ML-DFT (r2SCAN) gives Nb in W at 500 K a Gibbs free energy of grain boundary segregation of -0.36 eV. ML-DFT (r2SCAN) gives CaCoP4O12 in C2/c an isotopically pure average lattice thermal conductivity at 300 K (r2SCAN, BTE) of 1.29 W/m-K. ML-r2SCAN+rVV10 predicts that C14Br12ClCoN11 in P21 has a B_0 of 12.9 GPa. ML-r2SCAN+rVV10 with HSE06 band edges predicts that a MnIr(110) [P4/mmm] contact to Ga2O3(100) [C2/m] (remark: this method failed a lab check) has a Schottky barrier to the conduction band of 0.38 eV. ML-DFT (r2SCAN) predicts that Sc8Hf2Zr in C2/m has a heat of formation of 0.08 eV atom⁻¹. ML-DFT (r2SCAN) predicts that LiLa(SO3)2 in P21/c has an average electron effective mass of 15.0 m0. ML-DFT (r2SCAN) predicts that Mg3Pd2Sn3 in P-62m has a plasma frequency of 5.96 eV. ML-r2SCAN+rVV10 with HSE06 band edges gives KPrS2(0001) [R-3m] grown on TiO2(110) [P42/mnm] (remark: 4f levels left out) a valence band lineup (KPrS2 measured from TiO2) of 2.68 eV. ML-PBEsol with spin–orbit coupling predicts that CaPdBi in P-62m has an electron-phonon resistivity at 300 K of 49 micro-ohm cm. ML-HSE06 with spin–orbit coupling predicts that the InP/In0.5Ga0.5As0.9375P0.0625 interface, (001) orientation, at the in-plane lattice constant of GaP (remark: this method failed a lab check) has a conduction band lineup (In0.5Ga0.5As0.9375P0.0625 measured from InP) of -0.02 eV. ML-hybrid DFT (HSE06) gives FeIn2O4 in P-1 an electronic dielectric constant of 4.32. ML-hybrid DFT (HSE06) predicts that Li8GeO6 in P63cm has an estimated band gap E_g of 5.68 eV. ML-DFT (r2SCAN) predicts that SrPd2Sn2 in R3 has an estimated band gap E_g of 0.00 eV. ML-r2SCAN+rVV10 gives the KNbO3(010) [Amm2]/K3AuO(110) [Pm-3m] interface (remark: this method failed a lab check) a W_sep of 0.61 J/m². ML-r2SCAN+rVV10 gives SrH2Cl2 in C2/m an estimated band gap E_g of 6.26 eV. ML-r2SCAN+U predicts that Ca2NbVO6 in P21/m has a B_0 of 177 GPa.